{"formula": "monoclinic ZrScIn₂IrRh", "sg": "No. 8", "xc": "ML-r²SCAN", "worst-axis resistivity scaling figure of merit ρ0 × λ [×10⁻¹⁶ Ω m²]": 32.4}
{"formula": "triclinic W₄PdZn₇", "sg": "No. 2", "xc": "ML-r²SCAN", "worst-axis resistivity scaling figure of merit ρ0 × λ [×10⁻¹⁶ Ω m²]": 32.2}
{"formula": "ZnSiGa6", "sg": "P4/mmm", "xc": "ML-r²SCAN", "worst-axis resistivity scaling figure of merit ρ0 × λ [×10⁻¹⁶ Ω m²]": 7.1}
{"formula": "rhombohedral Zr₁₂Mn₂BiS₂₄", "sg": "No. 166", "xc": "ML-r²SCAN", "worst-axis resistivity scaling figure of merit ρ0 × λ [×10⁻¹⁶ Ω m²]": 154}
{"formula": "orthorhombic Ni₈In₂P", "sg": "No. 71", "xc": "ML-r²SCAN", "worst-axis resistivity scaling figure of merit ρ0 × λ [×10⁻¹⁶ Ω m²]": 18.4}
{"formula": "rhombohedral RhNiIn₂Ga₄", "sg": "No. 166", "xc": "ML-r²SCAN", "worst-axis resistivity scaling figure of merit ρ0 × λ [×10⁻¹⁶ Ω m²]": 16.8}
{"formula": "Y24ZnIn4Au3", "sg": "R3m", "xc": "ML-r²SCAN", "worst-axis resistivity scaling figure of merit ρ0 × λ [×10⁻¹⁶ Ω m²]": 61}
{"formula": "Zr5Mn4Ni6S15", "sg": "P21/m", "xc": "ML-r²SCAN+rVV10", "worst-axis resistivity scaling figure of merit ρ0 × λ [×10⁻¹⁶ Ω m²]": 252}
{"formula": "Np3Co4Ge4As2Ru2", "sg": "P3m1", "xc": "ML-r²SCAN", "worst-axis resistivity scaling figure of merit ρ0 × λ [×10⁻¹⁶ Ω m²]": 61}
{"formula": "orthorhombic VNi₁₂Cd₃", "sg": "No. 21", "xc": "ML-r²SCAN", "worst-axis resistivity scaling figure of merit ρ0 × λ [×10⁻¹⁶ Ω m²]": 25.6}
{"formula": "orthorhombic Mo₂Rh₄Ge₃C₃", "sg": "No. 62", "xc": "ML-r²SCAN", "worst-axis resistivity scaling figure of merit ρ0 × λ [×10⁻¹⁶ Ω m²]": 47.8}
{"formula": "orthorhombic Y₂CrB₆", "sg": "No. 55", "xc": "ML-r²SCAN", "worst-axis resistivity scaling figure of merit ρ0 × λ [×10⁻¹⁶ Ω m²]": 88}
{"formula": "monoclinic Y₂MnSb", "sg": "No. 11", "xc": "ML-r²SCAN", "worst-axis resistivity scaling figure of merit ρ0 × λ [×10⁻¹⁶ Ω m²]": 83}
{"formula": "orthorhombic Ag₃Rh₃Au₂", "sg": "No. 47", "xc": "ML-r²SCAN", "worst-axis resistivity scaling figure of merit ρ0 × λ [×10⁻¹⁶ Ω m²]": 16.4}
{"formula": "orthorhombic Sc₁₂Ir₅Pd", "sg": "No. 71", "xc": "ML-r²SCAN", "worst-axis resistivity scaling figure of merit ρ0 × λ [×10⁻¹⁶ Ω m²]": 39.7}
{"formula": "rhombohedral Sr₂PdIn", "sg": "No. 160", "xc": "ML-r²SCAN+rVV10", "worst-axis resistivity scaling figure of merit ρ0 × λ [×10⁻¹⁶ Ω m²]": 21.5}
{"formula": "tetragonal La₂Rh₃FeGe₄", "sg": "No. 115", "xc": "ML-r²SCAN", "worst-axis resistivity scaling figure of merit ρ0 × λ [×10⁻¹⁶ Ω m²]": 54}
{"formula": "monoclinic La₈GaZn₂", "sg": "No. 12", "xc": "ML-r²SCAN", "worst-axis resistivity scaling figure of merit ρ0 × λ [×10⁻¹⁶ Ω m²]": 31.4}
{"formula": "orthorhombic Sc₂Ru₅P₄", "sg": "No. 55", "xc": "ML-r²SCAN", "worst-axis resistivity scaling figure of merit ρ0 × λ [×10⁻¹⁶ Ω m²]": 70}
{"formula": "Mn2AlInSi2Pd2", "sg": "P4/mmm", "xc": "ML-r²SCAN", "worst-axis resistivity scaling figure of merit ρ0 × λ [×10⁻¹⁶ Ω m²]": 28.4}
{"formula": "hexagonal Mn₂AlC", "sg": "No. 194", "xc": "ML-r²SCAN", "worst-axis resistivity scaling figure of merit ρ0 × λ [×10⁻¹⁶ Ω m²]": 38.5}
{"formula": "Ir6InGa8", "sg": "R-3", "xc": "ML-r²SCAN", "worst-axis resistivity scaling figure of merit ρ0 × λ [×10⁻¹⁶ Ω m²]": 20.5}
{"formula": "monoclinic Ni₂ZrTe₃", "sg": "No. 11", "xc": "ML-r²SCAN+rVV10", "worst-axis resistivity scaling figure of merit ρ0 × λ [×10⁻¹⁶ Ω m²]": 76}
{"formula": "orthorhombic HfRh₂Pt", "sg": "No. 63", "xc": "ML-r²SCAN", "worst-axis resistivity scaling figure of merit ρ0 × λ [×10⁻¹⁶ Ω m²]": 12.9}
{"formula": "tetragonal CaIn₃Ge₄", "sg": "No. 119", "xc": "ML-r²SCAN", "worst-axis resistivity scaling figure of merit ρ0 × λ [×10⁻¹⁶ Ω m²]": 32.6}
{"formula": "triclinic La₆Al₉CuSn₂Rh₆", "sg": "No. 2", "xc": "ML-r²SCAN", "worst-axis resistivity scaling figure of merit ρ0 × λ [×10⁻¹⁶ Ω m²]": 37.6}
{"formula": "Zr2ZnAl3", "sg": "P63/mmc", "xc": "ML-r²SCAN", "worst-axis resistivity scaling figure of merit ρ0 × λ [×10⁻¹⁶ Ω m²]": 27.7}
{"formula": "rhombohedral Hf₃Pt₈Sn", "sg": "No. 160", "xc": "ML-r²SCAN", "worst-axis resistivity scaling figure of merit ρ0 × λ [×10⁻¹⁶ Ω m²]": 32.8}
{"formula": "orthorhombic Zr₂Sc₉S₂N₃", "sg": "No. 71", "xc": "ML-r²SCAN", "worst-axis resistivity scaling figure of merit ρ0 × λ [×10⁻¹⁶ Ω m²]": 54}
{"formula": "La2PdAu3", "sg": "P4/mmm", "xc": "ML-r²SCAN", "worst-axis resistivity scaling figure of merit ρ0 × λ [×10⁻¹⁶ Ω m²]": 20.6}
{"formula": "tetragonal Y₆MgNi", "sg": "No. 139", "xc": "ML-r²SCAN", "worst-axis resistivity scaling figure of merit ρ0 × λ [×10⁻¹⁶ Ω m²]": 53}
{"formula": "hexagonal CaCu₃GaB", "sg": "No. 191", "xc": "ML-r²SCAN", "worst-axis resistivity scaling figure of merit ρ0 × λ [×10⁻¹⁶ Ω m²]": 15.9}